A fitted model's guesses for real and hypothetical materials (not first-principles results)

| compound | functional | remark | result |
|---|---|---|---|
| Er5Si3 on O-terminated diamond(111) | ML-r2SCAN with HSE06 band edges | this method failed a lab check; 4f levels left out | Schottky barrier Φ_n 3.8 eV |
| non-crystalline Si0.49Al0.29Y0.22O1.403N0.228 | an ML model of a learned potential | - | density 3.2 g/cc |
| non-crystalline Ga23Se66Te11 | ML-r2SCAN with HSE06's shift | a learned potential made the glass; this method failed a lab check | predicted optical band gap (Tauc) 1.1 eV |
| Cd(0001)–KBr(110) interface | ML-r2SCAN+rVV10 with HSE06 band edges | - | Schottky barrier Φ_n 2.3 eV |